Machine-learning estimates, not calculations

{"compound": "Ti6O(0001) [P-31c]/CaCO3(0001) [R-3c] junction", "method": "surrogate r2SCAN+rVV10", "remark": "this method failed a lab check: work of separation", "work of separation [J/m²]": 1.7}
{"compound": "Cu(110) [Fm-3m]/NaScO2(0001) [R-3m] junction", "method": "surrogate r2SCAN+rVV10", "remark": "this method failed a lab check: work of separation", "work of separation [J/m²]": 0.6}
{"compound": "P-62m CaAgAs(10-10) on I4/mmm Bi2O2Se(101)", "method": "surrogate r2SCAN+rVV10", "work of separation [J/m²]": 1}
{"compound": "Ta3B2(111) [P4/mbm]/AuSn(10-10) [P63/mmc] junction", "method": "surrogate r2SCAN+rVV10", "work of separation [J/m²]": 3.1}
{"compound": "P63/mmc Er(10-10) on Pm-3m LaMg(110)", "method": "surrogate r2SCAN+rVV10", "work of separation [J/m²]": 1.8}
{"compound": "Ir2P(100) [Fm-3m]/InP(100) [F-43m] junction", "method": "surrogate r2SCAN+rVV10", "remark": "this method failed a lab check: work of separation", "work of separation [J/m²]": 4}
{"compound": "ScPt3(100) [Pm-3m]/HfN(100) [Fm-3m] junction", "method": "surrogate r2SCAN+rVV10", "work of separation [J/m²]": 3.7}
{"compound": "TaMoN(001) [P4/nmm]/CuAu3(100) [Pm-3m] junction", "method": "surrogate r2SCAN+rVV10", "work of separation [J/m²]": 1.9}
{"compound": "AgInO2(01-12) [R-3m]/KTaO3(110) [Pm-3m] junction", "method": "surrogate r2SCAN+rVV10", "work of separation [J/m²]": 1.1}
{"compound": "interface between In(101) and SiC(110) (zinc blende type)", "method": "surrogate r2SCAN+rVV10", "remark": "this method failed its lab check", "work of separation [J/m²]": 1.9}
{"compound": "TiSi2(001) [Fddd]/YCuS2(100) [Pnma] junction", "method": "surrogate r2SCAN+rVV10", "remark": "this method failed a lab check: work of separation", "work of separation [J/m²]": 1}
{"compound": "TiSi2(010) [Cmcm]/Ca2Ge(001) [Pnma] junction", "method": "surrogate r2SCAN+rVV10", "remark": "this method failed a lab check: work of separation", "work of separation [J/m²]": 1.6}
{"compound": "BaMgF4(010) [Cmc21]/CuAlS2(101) [I-42d] junction", "method": "surrogate r2SCAN+rVV10", "work of separation [J/m²]": 0.6}
{"compound": "I4/m Nb5Se4(110) on P21 Te2O5(001)", "method": "surrogate r2SCAN+rVV10", "remark": "this method failed a lab check: work of separation", "work of separation [J/m²]": 1.1}
{"compound": "NiAl(110) [Pm-3m]/YSi2(001) [I41/amd] junction", "method": "surrogate r2SCAN+rVV10", "work of separation [J/m²]": 2.5}
{"compound": "Ag(100) [Fm-3m]/KNdTe2(10-11) [R-3m] junction", "method": "surrogate r2SCAN+rVV10", "remark": "this method failed a lab check: work of separation", "work of separation [J/m²]": 0.6}